Machine-learning estimates, not calculations

Within surrogate r²SCAN+rVV10, Li (110) deposited on orthorhombic perovskite-type LaScO3 (001) (remark: this method failed a lab check: a work of adhesion's change between two substrates) is found to have a separation work of 1.14 J/m².

Within surrogate r²SCAN+rVV10, anosovite-type Ta3N5 (110)/monoclinic Ta2O5 (110) is found to have an ideal work of separation (W_sep) of 1.41 J/m².

pyrochlore Bi2Ru2O7 (111)/trigonal CaMg2As2 (0001) was studied in surrogate r²SCAN+rVV10 (remark: this method failed a lab check: work of separation), where its ideal work of separation (W_sep) equals 1.75 J/m².

hexagonal WN (0001)/rhombohedral Bi2Te3 (0001) was studied in surrogate r²SCAN+rVV10 (remark: this method failed a lab check: work of separation), where its ideal work of separation (W_sep) equals 1.43 J/m².

Within surrogate r²SCAN+rVV10, P-6m2 MoP(0001) on R-3m B13C2(0001) is found to have an ideal work of separation (W_sep) of 5.18 J/m².

R-3m LiPb(11-20) on Im-3m Fe(110) was studied in surrogate r²SCAN+rVV10, where its ideal work of separation (W_sep) equals 2.13 J/m².

Within surrogate r²SCAN+rVV10, tetragonal TaRu (101)/spinel MgSc2S4 (110) (remark: this method failed a lab check: work of separation) is found to have an ideal work of separation (W_sep) of 1.71 J/m².

face-centered cubic Ni (100)/hexagonal LiPd (10-10) was studied in surrogate r²SCAN+rVV10, where its ideal work of separation (W_sep) equals 3.42 J/m².

cubic Ir (111)/ε-Cu15Si4 (100) was studied in surrogate r²SCAN+rVV10, where its ideal work of separation (W_sep) equals 4.07 J/m².

hexagonal Nb5N6 (0001)/cubic Pd13Te3 (111) was studied in surrogate r²SCAN+rVV10, where its ideal work of separation (W_sep) equals 2.99 J/m².

Within surrogate r²SCAN+rVV10, orthorhombic SrCaGe (001)/γ-KNO3 (11-20) is found to have an ideal work of separation (W_sep) of 1.04 J/m².

Within surrogate r²SCAN+rVV10, tetragonal TaO2 (100)/trigonal AlPO4 (10-10) (remark: this method failed a lab check: work of separation) is found to have an ideal work of separation (W_sep) of 1.39 J/m².

Within surrogate r²SCAN+rVV10, tetragonal CuAlSe2 (101)/tetragonal SmSF (001) is found to have an ideal work of separation (W_sep) of 0.41 J/m².

Within surrogate r²SCAN+rVV10, orthorhombic YGe (010)/rhombohedral NaLuS2 (0001) (remark: this method failed a lab check: work of separation) is found to have an ideal work of separation (W_sep) of 0.52 J/m².

P213 CoSi(100) on Pnma BaCeO3(010) was studied in surrogate r²SCAN+rVV10 (remark: this method failed a lab check: work of separation), where its ideal work of separation (W_sep) equals 1.82 J/m².

Within surrogate r²SCAN+rVV10, B2 YbIn (100)/tetragonal Cr5B3 (112) is found to have an ideal work of separation (W_sep) of 2.9 J/m².

Within surrogate r²SCAN+rVV10, cubic Laves phase HfMo2 (110)/A15 Nb3Te (110) is found to have an ideal work of separation (W_sep) of 6.45 J/m².

Within surrogate r²SCAN+rVV10, fcc Cu (111)/rhombohedral NdAlO3 (01-12) (remark: this method failed a lab check: work of separation) is found to have an ideal work of separation (W_sep) of 1.06 J/m².

face-centered cubic Pd (110)/tetragonal LaCuOSe (102) was studied in surrogate r²SCAN+rVV10 (remark: this method failed a lab check: work of separation), where its ideal work of separation (W_sep) equals 1.93 J/m².

Within surrogate r²SCAN+rVV10, Na (110) deposited on MnP-type NiGe (111) (remark: this method has passed no lab check, and failed one on pairs that react) is found to have a separation work of 1.3 J/m².

tetragonal AgLaOS (102)/tetragonal Cu2CdGeSe4 (001) was studied in surrogate r²SCAN+rVV10, where its ideal work of separation (W_sep) equals 0.76 J/m².

Within surrogate r²SCAN+rVV10, hexagonal Tb (0001)/hexagonal AlN (0001)A (remark: this method failed a lab check: work of separation) is found to have an ideal work of separation (W_sep) of 3.87 J/m².

Within surrogate r²SCAN+rVV10, orthorhombic ScGe (001)/A15 Nb3Te (110) is found to have an ideal work of separation (W_sep) of 3.36 J/m².

Within surrogate r²SCAN+rVV10, monoclinic TaSb2 (10-1)/hexagonal NbAu2 (10-10) is found to have an ideal work of separation (W_sep) of 2.83 J/m².

Within surrogate r²SCAN+rVV10, hexagonal CaIn2P2 (0001)/tetragonal Cu2S (102) is found to have an ideal work of separation (W_sep) of 1.29 J/m².

Within surrogate r²SCAN+rVV10, P42/mnm MoO2(101) on F-43m CuBr(110) (remark: this method failed a lab check: work of separation) is found to have an ideal work of separation (W_sep) of 0.52 J/m².

hexagonal Ru (10-11)/cubic YZn (110) was studied in surrogate r²SCAN+rVV10, where its ideal work of separation (W_sep) equals 3.87 J/m².

Within surrogate r²SCAN+rVV10, Fm-3m Pd(100) on P-3m1 La2O3(01-11) (remark: this method failed a lab check: work of separation) is found to have an ideal work of separation (W_sep) of 1.33 J/m².

Within surrogate r²SCAN+rVV10, NaCl-type ErAs (100)/orthorhombic RuAs2 (010) (remark: this method failed a lab check: work of separation) is found to have an ideal work of separation (W_sep) of 1.11 J/m².

hexagonal LaGa2 (0001)/cubic LuRh2 (110) was studied in surrogate r²SCAN+rVV10, where its ideal work of separation (W_sep) equals 3.67 J/m².

Within surrogate r²SCAN+rVV10, face-centered cubic Pt (111)/tetragonal V3B2 (110) is found to have an ideal work of separation (W_sep) of 6.17 J/m².

Within surrogate r²SCAN+rVV10, orthorhombic HfTe5 (010)/cubic Ir (110) is found to have an ideal work of separation (W_sep) of 1.89 J/m².